Neural-network predictions for possibly hypothetical materials (not first-principles results).

[ML-r2SCAN with HSE06's shift] amorphous Si19La10.9Ti5.3O64.9 (remark: a learned potential made the glass; this method failed a lab check): predicted band gap energy by the Tauc method = 4.63 eV
[ML-r2SCAN with HSE06's shift] amorphous Nb17.7Ba8.7Al8.3O65.3 (remark: a learned potential made the glass; this method failed a lab check): predicted band gap energy by the Tauc method = 4.61 eV
[ML-r2SCAN with HSE06's shift] amorphous GeSeS (atomic ratio Ge:Se:S = 46:46:8) (remark: a learned potential made the glass; this method failed a lab check): predicted band gap energy by the Tauc method = 1.01 eV
[ML-r2SCAN with HSE06's shift] amorphous Ga15.9Ta13.5Ti4.4O66.3 (remark: a learned potential made the glass; this method failed a lab check): predicted band gap energy by the Tauc method = 4.55 eV
[ML-r2SCAN with HSE06's shift] amorphous Si25.7Sr5.6Hf3.9O64.8 (remark: a learned potential made the glass; this method failed a lab check): predicted band gap energy by the Tauc method = 6.45 eV
[ML-r2SCAN with HSE06's shift] amorphous Si63Al19Mg10Zr8 oxide (remark: a learned potential made the glass; this method failed a lab check): predicted band gap energy by the Tauc method = 5.92 eV
[ML-r2SCAN with HSE06's shift] amorphous Si–Mg–O–N (30.7 at.% Si, 9.7 at.% Mg, 36.3 at.% O and 23.2 at.% N) (remark: a learned potential made the glass; this method failed a lab check): predicted band gap energy by the Tauc method = 5.29 eV
[ML-r2SCAN with HSE06's shift] amorphous Hf13.6Si12.9Sr10.3O63.2 (remark: a learned potential made the glass; this method failed a lab check): predicted band gap energy by the Tauc method = 5.93 eV
[ML-r2SCAN with HSE06's shift] amorphous Si–Al–Zr–O–N (26.4 at.% Si, 8.5 at.% Al, 5.7 at.% Zr, 24.4 at.% O and 35 at.% N) (remark: a learned potential made the glass; this method failed a lab check): predicted band gap energy by the Tauc method = 3.74 eV
[ML-r2SCAN with HSE06's shift] amorphous Zr24.2W6.8O68.9 (remark: a learned potential made the glass; this method failed a lab check): predicted band gap energy by the Tauc method = 4.21 eV
[ML-r2SCAN with HSE06's shift] amorphous SbSe (atomic ratio Sb:Se = 42:58) (remark: a learned potential made the glass; this method failed a lab check): predicted band gap energy by the Tauc method = 1.28 eV
[ML-r2SCAN with HSE06's shift] amorphous Al15.4Y15Hf5.8Ti2.3O61.6 (remark: a learned potential made the glass; this method failed a lab check): predicted band gap energy by the Tauc method = 4.61 eV
[ML-r2SCAN with HSE06's shift] amorphous Bi23.1Zr10.6Nb2.9O63.3 (remark: a learned potential made the glass; this method failed a lab check): predicted band gap energy by the Tauc method = 3.42 eV
[ML-r2SCAN with HSE06's shift] amorphous Hf18.8Al7Si6.6Lu2.4O65.1 (remark: a learned potential made the glass; this method failed a lab check): predicted band gap energy by the Tauc method = 5.77 eV
[ML-r2SCAN with HSE06's shift] amorphous Si–Al–La–O–N (22.5 at.% Si, 11.8 at.% Al, 6.5 at.% La, 32.5 at.% O and 26.6 at.% N) (remark: a learned potential made the glass; this method failed a lab check): predicted band gap energy by the Tauc method = 4.82 eV
[ML-r2SCAN with HSE06's shift] amorphous Ta12.8Ti8.7Ga5.5Si5.1O67.9 (remark: a learned potential made the glass; this method failed a lab check): predicted band gap energy by the Tauc method = 4.44 eV
[ML-r2SCAN with HSE06's shift] amorphous SbTeSeS (atomic ratio Sb:Te:Se:S = 22:15:58:5) (remark: a learned potential made the glass; this method failed a lab check): predicted band gap energy by the Tauc method = 1.02 eV
[ML-r2SCAN with HSE06's shift] amorphous Zr16.3La12.4Ti6.7O64.6 (remark: a learned potential made the glass; this method failed a lab check): predicted band gap energy by the Tauc method = 4.62 eV
[ML-r2SCAN with HSE06's shift] amorphous Si19.2Sr11.5Al7.7O61.5 (remark: a learned potential made the glass; this method failed a lab check): predicted band gap energy by the Tauc method = 6.23 eV
[ML-r2SCAN with HSE06's shift] amorphous Hf21.1B14.7O64.2 (remark: a learned potential made the glass; this method failed a lab check): predicted band gap energy by the Tauc method = 5.80 eV
[ML-r2SCAN with HSE06's shift] amorphous SiTeSe (atomic ratio Si:Te:Se = 5:46:49) (remark: a learned potential made the glass; this method failed a lab check): predicted band gap energy by the Tauc method = 0.76 eV
[ML-r2SCAN with HSE06's shift] amorphous AlGeTe (atomic ratio Al:Ge:Te = 33:45:22) (remark: a learned potential made the glass; this method failed a lab check): predicted band gap energy by the Tauc method = 1.00 eV
[ML-r2SCAN with HSE06's shift] amorphous As24Sn65Al11 (remark: a learned potential made the glass; this method failed a lab check): predicted band gap energy by the Tauc method = 0.45 eV
[ML-r2SCAN with HSE06's shift] amorphous Zr87Hf13 oxynitride with 38% N (remark: a learned potential made the glass; this method failed a lab check): predicted band gap energy by the Tauc method = 3.20 eV
[ML-r2SCAN with HSE06's shift] amorphous Si26.4Al6.2Y2.1O65.3 (remark: a learned potential made the glass; this method failed a lab check): predicted band gap energy by the Tauc method = 6.75 eV
[ML-r2SCAN with HSE06's shift] amorphous CuInGe (atomic ratio Cu:In:Ge = 61:15:24) (remark: a learned potential made the glass; this method failed a lab check): predicted band gap energy by the Tauc method = 1.86 eV
[ML-r2SCAN with HSE06's shift] amorphous Al44Hf32Y14La10 oxynitride with 24% N (remark: a learned potential made the glass; this method failed a lab check): predicted band gap energy by the Tauc method = 4.17 eV
[ML-r2SCAN with HSE06's shift] amorphous Ge50Sb18Te32 (remark: a learned potential made the glass; this method failed a lab check): predicted band gap energy by the Tauc method = 0.31 eV
[ML-r2SCAN with HSE06's shift] amorphous W15.4Al15.4O69.2 (remark: a learned potential made the glass; this method failed a lab check): predicted band gap energy by the Tauc method = 4.30 eV
[ML-r2SCAN with HSE06's shift] amorphous Si–Ca–Al–O–N (26.5 at.% Si, 12.9 at.% Ca, 2.1 at.% Al, 37.5 at.% O and 21.1 at.% N) (remark: a learned potential made the glass; this method failed a lab check): predicted band gap energy by the Tauc method = 5.28 eV
[ML-r2SCAN with HSE06's shift] amorphous B–Y–Hf–O–N (21.9 at.% B, 14.2 at.% Y, 4.5 at.% Hf, 52.3 at.% O and 7.1 at.% N) (remark: a learned potential made the glass; this method failed a lab check): predicted band gap energy by the Tauc method = 5.10 eV
[ML-r2SCAN with HSE06's shift] amorphous Si–W–O–N (19.1 at.% Si, 13.2 at.% W, 47.4 at.% O and 20.3 at.% N) (remark: a learned potential made the glass; this method failed a lab check): predicted band gap energy by the Tauc method = 3.54 eV